Output of a DFT surrogate for known or invented materials

We ran ML-r²SCAN+rVV10 on the Cu(001)/LiCl(110) (rock salt structure) interface (remark: this method failed a lab check) and found that its interfacial work of separation is 0.57 J m-2. We ran ML-HSE06 on a phosphorus substitutional on silicon (P_Si) in SnZn2SiN4 (I-4, #82) (remark: further charges may be stable) and found that its (0/+) donor level above the valence band is 2.75 eV.